1. Cl₉Cs₃Sc₂ in P2/m: ML-r2SCAN+rVV10 estimated energy gap 4.01 eV
2. Co₁₁SiY in Imm2: ML-r2SCAN estimated energy gap 0.00 eV
3. K4Na4DyCl11 in P21/c: ML-r2SCAN+rVV10 (remark: 4f levels left out) estimated energy gap 5.81 eV
4. Nb₃O₁₆Ti₃W₂ in C2: ML-r2SCAN estimated energy gap 0.00 eV
5. SeSn₆Te₅ in C2/m: ML-r2SCAN+rVV10 estimated energy gap 0.00 eV
6. AlCrFO₄ in P2₁2₁2₁: ML-r2SCAN+rVV10 estimated energy gap 2.72 eV
7. Cs₂O₁₂PaW₃ in R-3m: ML-r2SCAN estimated energy gap 0.00 eV
8. Ir₂Mg₂Zr in I4mm: ML-r2SCAN estimated energy gap 0.00 eV